Learned estimates of DFT results for real and hypothetical materials:

ML-r2SCAN+rVV10 run on a-Si19.5Al15.4Zr5.7O30.9N28.5 (remark: a learned potential made the glass) finished: Young's modulus = 167 GPa
ML-r2SCAN+rVV10 run on bilayer ThTe3 (remark: this method failed a lab check) finished: work of separation = 0.294 J/m²